Wherever a method is named below, the value is a machine-learned estimate of what it would give, not a calculation or measurement. Some random noise has been added.

In this work, the binding energy for one Li atom in place of a host Zn atom next to Ta at an interstitial site in ZnS (F-43m) (remark: all defects neutral) at the estimated HSE06 level is about 4.20 eV.
Modelling a pair of adjacent defects in bulk 2H-WSe2 comprising substitutional Bi on the Se site and Ti on the W sublattice with estimated HSE06, one finds that the binding energy (energy released when two neutral defects form a neutral pair) is 0.2 eV.
Property: pairing energy (isolated neutral defects minus neutral pair, positive if bound); system: a single Br atom replacing O immediately neighbouring Te on the O sublattice in BeO; estimated HSE06 value: -1.0 eV.
The estimated HSE06 pair binding energy (energy of the isolated neutral defects minus that of the neutral pair) for a complex of the Ru_Si substitutional defect and the Si monovacancy at nearest-neighbour separation in 3C-SiC is about 1.48 eV.
Next is Ru occupying one Ti site immediately neighbouring the F-on-O substitution in tetragonal SrTiO3, where estimated HSE06 puts the pair binding strength (energy by which the neutral pair lies below its separate neutral constituents) at 2.7 eV.
